1. orthorhombic Sc$_{2}$GeO$_{5}$ [Pnnm]: ML-r²SCAN ΔE(VB1–VB2) 0.003 eV
2. rhombohedral LiSr$_{7}$Bi$_{3}$Te$_{3}$ [R3]: ML-r2SCAN+rVV10 ΔE(VB1–VB2) 0.003 eV